Surrogate-model predictions

cubic BAs (111)B/rhombohedral ZrCl<sub>2</sub> (0001) interface by estimated r²SCAN+rVV10 -> ideal work of separation 0.3 J m-2
P63/mmc Cr2AlC(0001) on Pnnm CaBr2(110) by estimated r²SCAN+rVV10 (remark: this method failed a lab check: work of separation) -> ideal work of separation 0.6 J m-2
orthorhombic SrNbO<sub>3</sub> (010)/cubic TbAs (100) interface by estimated r²SCAN+rVV10 -> ideal work of separation 2.3 J m-2
I4/mcm Ba3SiO5(001)/I222 Ag2BaSnSe4(001) interface by estimated r²SCAN+rVV10 -> ideal work of separation 0.9 J m-2